Estimates, from a fitted model

ML-estimated highest phonon frequency [wavenumbers]
Cs2BrMn(TiN)6, 697
MgCu2SnAs2S7, 399
CrAgC2 (No. 187), 1243
CeCuP2, 312
Mg4N4C, 2058
SrPb2 (P63/mmc), 120
CuNa(MnSn4)2, 199
Sr2Mg0.0074Yb0.25Fe0.7326Te0.9O6, 769